Learned estimates of DFT results for materials that may not exist (not calculations):

Task: estimate the ML-r2SCAN result for ordered BaAu₃In₀.₅Al₀.₅ (space group C2/m, monoclinic).
Answer: states at Fermi level 0.357 per eV per atom

Task: estimate the ML-r2SCAN result for AuRhBeGa (space group Pmmm, orthorhombic).
Answer: states at Fermi level 0.357 per eV per atom

Q: What does ML-r2SCAN give for Ta4AsSe (space group P4mm)?
A: The states at Fermi level is 0.491 per eV per atom.

Task: estimate the ML-r2SCAN result for ScSi4Ag3Te2 (space group Pmmm).
Answer: states at Fermi level 0.230 per eV per atom

Q: What does ML-r²SCAN+rVV10 give for BaRuSnAl (space group P4/nmm, tetragonal)?
A: The states at Fermi level is 0.409 per eV per atom.

Task: estimate the ML-r2SCAN result for Sc3MnAl3Ge2 (space group P-62m).
Answer: states at Fermi level 0.451 per eV per atom

Q: What does ML-r2SCAN give for Rh5CuSn3 (space group Pma2)?
A: The states at Fermi level is 0.454 per eV per atom.

Q: What does ML-r2SCAN give for V₁₁Zn₄IrPt₇ (space group P4₂/mnm, tetragonal)?
A: The states at Fermi level is 0.61 per eV per atom.

Q: What does ML-r2SCAN give for Sr6Ca4Sn3Rh (space group P3121)?
A: The states at Fermi level is 0.396 per eV per atom.

Q: What does ML-r2SCAN give for SbFeZnGe₂ (space group I4̄m2, tetragonal)?
A: The states at Fermi level is 0.321 per eV per atom.

Q: What does ML-r2SCAN give for Nb₂Ga₃Zn₃ (space group P4̄m2, tetragonal)?
A: The states at Fermi level is 0.270 per eV per atom.

Q: What does ML-r2SCAN give for Sc₂₀Nb₈As₇P₇S₂₈ (space group Cmm2, orthorhombic)?
A: The states at Fermi level is 0.153 per eV per atom.

Task: estimate the ML-r2SCAN result for Ca₂Mg₃Zr₅Mo₅ (space group P1̄, triclinic).
Answer: states at Fermi level 0.77 per eV per atom

Q: What does ML-r2SCAN give for Zr₂Be₂₂Ni₄GePd₃ (space group Pmma, orthorhombic)?
A: The states at Fermi level is 0.254 per eV per atom.

Task: estimate the ML-r2SCAN result for La₅Y₂Hf₄Ge₂N₄ (space group I4/mmm, tetragonal).
Answer: states at Fermi level 0.61 per eV per atom

Q: What does ML-r2SCAN give for BaCaAl₄Ga₃Cu (space group Cm, monoclinic)?
A: The states at Fermi level is 0.250 per eV per atom.